Machine-learning estimates (not calculations)

With ML-r²SCAN+rVV10, we obtain for the Ru (11-20)–1L-HfSe2 interface a unrelaxed work of separation of 2.11 J/m². Calculations on the W (100)–1L-arsenene interface with ML-r²SCAN+rVV10 yield a unrelaxed work of separation of 5.23 J/m². With ML-r²SCAN+rVV10, we obtain for the Ru (11-20)–1L-BiOBr interface a unrelaxed work of separation of 0.82 J/m². Calculations on the Al (111)–1L-PtSe2 interface with ML-r²SCAN+rVV10 yield a unrelaxed work of separation of 0.68 J/m².